Estimates for ideal, clean interfaces

Formula  Functional  Remark  Interfacial work of separation [J m-2]
SiO2(101) (α-cristobalite structure) with a Ta(110) overlayer  surrogate r²SCAN+rVV10  this method failed a lab check: a work of adhesion's change between two substrates  0.88
TaIr3(100) [Pm-3m] on DyNiSb(100) [F-43m]  surrogate r²SCAN+rVV10  this method failed a lab check: work of separation  3.75
BiTi8O7(010) [Cmmm] on TlSbTe2(0001) [R-3m]  surrogate r²SCAN+rVV10  this method failed a lab check: work of separation  0.5
TbMg(100) [Pm-3m] on Nb3Au(111) [Pm-3n]  surrogate r²SCAN+rVV10  -  3.16